Predictions of a model fitted to DFT (not calculations)

1. Ho0.8Ti0.2O1.16N0.29 on top of SiGe: ML-r²SCAN with hybrid band edges (remark: a learned potential made the glass; this method failed a lab check; 4f levels left out) electron barrier height 1.59 eV
2. RbSb2Se4 (P-1, no. 2): ML-r²SCAN ion-clamped dielectric constant (r²SCAN) 8.8
3. K2GdBr5 (Pnma, no. 62): ML-HSE06 electronic part of the relative permittivity (εel) 3.10
4. P-4m2 InGaP2(100) [zincblende (110)] on P-1 HfZrO4(101) [baddeleyite (-101)]: ML-r²SCAN+rVV10 with HSE06 band edges valence band offset Ev(InGaP2) − Ev(HfZrO4) 2.75 eV
5. ordered Ga0.2Al0.8N (C2, no. 5), (10-3) slab: ML-r²SCAN+rVV10 surface energy per unit area 2.62 J m-2
6. amorphous Si0.67Al0.26B0.07Ox: ML-r²SCAN (remark: a learned potential made the glass) static relative permittivity εr 4.43
7. SbAl3Te2 (Immm, no. 71): ML-r²SCAN, quasi-harmonic to first order αV/3 at 300 K (r2SCAN) 14.0 ppm/K
8. ordered Sn0.5Ge0.5O2 (Cmmm, no. 65), F at the O position (F(O)): ML-HSE06 (remark: further charges may be stable) transition level ε(1+/0) measured from the VBM 2.98 eV
9. sodium zinc orthophosphate (Pna2_1, no. 33): ML-HSE06 electronic part of the relative permittivity (εel) 2.37
10. ZrRuB3 (Cmcm), Ru and Zr on each other's sites, charge: 0: ML-r²SCAN formation energy of a close antisite pair 3.50 eV
11. MnSnBr4 (C2/m, no. 12): ML-r²SCAN+U shear modulus 6.8 GPa
12. 2L-ThNBr: ML-r²SCAN+rVV10 (remark: this method failed a lab check) W_sep 0.368 J m-2
13. crystalline Ti3ZrN4 gate on HfSiO4: ML-r²SCAN (remark: a learned potential made the glass; this method failed a lab check) Φm,eff 3.84 eV
14. KAlSe2 (I4/mmm): ML-r²SCAN bulk modulus K 26.5 GPa
15. bilayer BiSBr: ML-r²SCAN+rVV10 (remark: this method failed a lab check) W_sep 0.244 J m-2
16. amorphous Fe61B31Ta8: ML-r²SCAN (remark: a learned potential made the glass) formation energy E_f -0.04 eV per atom